Approximate values from a learned model for real and hypothetical materials.

Bi3ZnGa (space group Cm, monoclinic) / ML-r2SCAN+rVV10 / ε_2 at 0.5 eV excluding the intraband (Drude) term: 73
NiPdRhS4 (space group Imma, orthorhombic) / ML-DFT-r2SCAN / ε_2 at 0.5 eV excluding the intraband (Drude) term: 42
MgNi3Al2 (space group P4/mmm, tetragonal) / ML-DFT-r2SCAN / ε_2 at 0.5 eV excluding the intraband (Drude) term: 44
Zn12Cu5Si5IrPt (space group P4/mmm, tetragonal) / ML-DFT-r2SCAN / ε_2 at 0.5 eV excluding the intraband (Drude) term: 71
Ba2Pt3FeBi4 (space group P-4m2, tetragonal) / ML-r2SCAN+rVV10 / ε_2 at 0.5 eV excluding the intraband (Drude) term: 48
Sc4Sn7Zr6 (space group Im-3m, cubic) / ML-DFT-r2SCAN / ε_2 at 0.5 eV excluding the intraband (Drude) term: 57
SrPdGa2 (space group Cmcm, orthorhombic) / ML-DFT-r2SCAN / ε_2 at 0.5 eV excluding the intraband (Drude) term: 58
Mg3Co2In7 (space group Cmmm, orthorhombic) / ML-DFT-r2SCAN / ε_2 at 0.5 eV excluding the intraband (Drude) term: 82